Rough figures, taken from calculations and perturbed at random

Task: estimate the approximate HSE06 result for a silicon vacancy in alpha-quartz SiO$_{2}$ (remark: v_Si(-3) may not be converged; v_Si(-4) may not be converged).
Answer: (3-/4-) level relative to the valence band maximum 4.97 eV

Q: What does approximate HSE06 give for the oxygen self-interstitial complexed with the oxygen self-interstitial in ferroelectric orthorhombic HfO$_{2}$ (remark: O_i–O_i(-4) may not be converged)?
A: The (2-/4-) level relative to the valence band maximum is 2.16 eV.

Task: estimate the approximate HSE06 result for boron at the gallium position in hexagonal GaN.
Answer: (+/0) level relative to the valence band maximum -0.2 eV

Q: What does approximate HSE06 give for Ti on Al's site next to Y on Al's site in alpha-Al2O3 (R-3c)?
A: The (0/-) level relative to the valence band maximum is 5.96 eV.

Task: estimate the approximate HSE06 result for Be on Si's site next to Ga on Si's site in 4H-SiC (P63mc).
Answer: (2-/3-) level relative to the valence band maximum 1.91 eV